Estimated by a model fitted to DFT

- SiC (space group F-43m), Fe(i) in charge state +1, 3C: ML-estimated HSE06 diffusion barrier 2.56 eV
- monoclinic HfO2, interstitial O atom and the Fe interstitial on neighbouring sites: surrogate HSE06 energy released by the reaction Fe_i(+2) + O_i(-2) → Fe_i–O_i(0) 1.7 eV